We used a machine-learned model to estimate what the named method would give for every value below; these are not calculations or measurements. Some random noise has been added.

For the Na_i defect held at the dopant-decorated vacancy Al2V in diamond-cubic Ge (Fd-3m) (remark: all defects neutral), estimated HSE06 gives the binding energy of the added interstitial as 1.07 eV.
Next is a nearest-neighbor Fe<sub>i</sub>–S<sub>i</sub> pair in diamond cubic silicon (Fd-3m), where estimated HSE06 puts the binding energy E<sub>b</sub> (positive = bound) for neutral defects at 1.1 eV.
System: phosphorus substituting for germanium next to selenium substituting for germanium in zinc-blende SiGe (an ordered alloy); functional: estimated HSE06; complex binding energy (energy cost of separating the pair) for neutral defects: about 1.0 eV.
If estimated HSE06 is used for a dopant-vacancy complex of composition As2V in Ge after capturing an extra Fe atom between lattice sites, the resulting interstitial trapping energy (energy before capture minus energy after, neutral charge states throughout) is about 3.5 eV.
With the estimated HSE06 functional, the binding energy Eb (neutral pair from neutral constituents, > 0 is attractive) for a complex of the Cl interstitial and the Sc interstitial (Clᵢ–Scᵢ) in Si works out to about 1.0 eV.
When H on Si's site next to interstitial W in diamond cubic Si (Fd-3m) is treated with estimated HSE06, the pair binding energy (positive means attraction) for neutral pair from neutral constituents is 3.00 eV.
If estimated HSE06 is used for a vacancy decorated with three Si on adjacent substitutional sites in α-Ge with the Ni_i defect attached, the resulting neutral-interstitial binding energy is 3.58 eV.
When the Cu interstitial trapped by the N3V complex in diamond cubic Si (remark: all defects neutral) is treated with estimated HSE06, the incremental interstitial binding energy is about 2.08 eV.
Checked the estimated HSE06 interstitial trapping energy for a dopant-vacancy complex of composition S2V in diamond cubic silicon (Fd-3m) after capturing a single Mn interstitial (remark: all defects neutral) and got 1.7 eV.
According to estimated HSE06, the binding energy (neutral pair from neutral constituents, positive if bound) for a defect pair of antimony substituting for silicon and gold at an interstitial site in zinc-blende SiGe (ordered alloy phase) equals about 0.92 eV.
Applied to a vacant site bordered by one B in substitutional positions in Si (elemental silicon) after capturing interstitial Ag, estimated HSE06 gives the interstitial binding energy (relative to the existing neutral cluster and a distant neutral interstitial, positive if bound) as 4.5 eV.
The estimated HSE06 prediction for the stepwise interstitial binding energy of Cr at an interstitial site attached to a dopant-vacancy complex of composition SbV in diamond cubic Si (remark: all defects neutral) is 2.5 eV.
For a dopant-vacancy complex of composition SiTeV in diamond-cubic Ge (Fd3̄m, No. 227), the vacancy-dopant cluster binding energy (amount by which the neutral cluster lies below all its isolated neutral parts) at the estimated HSE06 level of theory is 2.7 eV.
Next is H on Ge's site next to Zr on Si's site in zinc-blende SiGe (F-43m, an ordered alloy), where estimated HSE06 puts the binding energy of the complex (positive means attraction) for neutral pair from neutral constituents at 2.4 eV.
